Pt(100) contact to 1L GeS; ML-r2SCAN+rVV10; unrelaxed W_sep: 3.13 J m-2
TaSe2 contact to 1L MoSe2; ML-r2SCAN+rVV10; unrelaxed W_sep: 0.32 J m-2
monolayer PbI2 on Co(0001); ML-r2SCAN+rVV10; unrelaxed W_sep: 0.59 J m-2
monolayer PtSe2 on WSi2(110); ML-r2SCAN+rVV10; unrelaxed W_sep: 1.24 J m-2
IrTe2 contact to 1L MoTe2; ML-r2SCAN+rVV10; unrelaxed W_sep: 0.35 J m-2
TaC(100) contact to 1L SnSe2; ML-r2SCAN+rVV10; unrelaxed W_sep: 1.24 J m-2
monolayer GaTe on W(111); ML-r2SCAN+rVV10; unrelaxed W_sep: 3.29 J m-2
monolayer SnO on CuZn(110); ML-r2SCAN+rVV10; unrelaxed W_sep: 0.91 J m-2